Machine-learning estimates, not calculations

Calculations on the Si–vacancy pair moving on the C sublattice in diamond-cubic C (space group Fd-3m) (-1 charge state) with estimated DFT-r2SCAN yield a migration barrier of 7.64 eV.
Calculations on Si migration by the interstitial mechanism in ZrO2 (space group P21/c) (monoclinic, charge 0) with estimated DFT-HSE06 yield a migration barrier of 2.2 eV.
With surrogate DFT-r2SCAN, we obtain for diffusion of interstitial Pd in rhombohedral LaAlO3 (space group R-3c) (+3 charge state) a migration barrier of 2.26 eV.
Calculations on In migration by the interstitial mechanism in CdTe (space group F-43m) (zinc-blende, charge +3) with estimated DFT-r2SCAN yield a migration barrier of 0.99 eV.
Calculations on Cd migration by the interstitial mechanism in BAs (space group F-43m) (zinc-blende, charge 0) with estimated DFT-HSE06 yield a migration barrier of 1.36 eV.
With ML-estimated DFT-r2SCAN, we obtain for Ti migration by the vacancy mechanism in SiC (space group P63mc) (4H, on Si's site, paired with a vacancy of Si, charge +1) a migration barrier of 5.51 eV.
With ML-estimated DFT-r2SCAN, we obtain for Ga migration by the interstitial mechanism in SnO2 (space group P42/mnm) (rutile, charge +1) a migration barrier of 0.45 eV.
Calculations on the Be–vacancy pair moving on the Y sublattice in rhombohedral YOF (space group R-3m) (-4 charge state) with ML-DFT-r2SCAN yield a migration barrier of 2.32 eV.
Calculations on the I–vacancy pair moving on the W sublattice in bcc W (space group Im-3m) with surrogate DFT-r2SCAN yield a migration barrier of 2.1 eV.
With estimated DFT-r2SCAN, we obtain for diffusion of interstitial In in rhombohedral LiTaO3 (space group R3c) (+3 charge state) a migration barrier of 2.35 eV.
With ML-DFT-HSE06, we obtain for diffusion of interstitial Ge in zinc-blende BN (space group F-43m) (neutral) a migration barrier of 1.84 eV.
With ML-DFT-r2SCAN, we obtain for diffusion of interstitial Mn in bixbyite Sc2O3 (space group Ia-3) (+3 charge state) a migration barrier of 1.34 eV.
With ML-DFT-r2SCAN, we obtain for the Y–vacancy pair moving on the C sublattice in rock-salt TiC (space group Fm-3m) a migration barrier of 5.07 eV.
With surrogate DFT-r2SCAN, we obtain for the Be–vacancy pair moving on the Ti sublattice in rock-salt TiN (space group Fm-3m) a migration barrier of 3.01 eV.
Calculations on diffusion of interstitial vanadium in zircon-type HfSiO4 (space group I41/amd) (+5 charge state) with surrogate DFT-HSE06 yield a migration barrier of 1.28 eV.
With surrogate DFT-HSE06, we obtain for diffusion of interstitial Mn in zinc-blende GaP (space group F-43m) (+3 charge state) a migration barrier of 1.23 eV.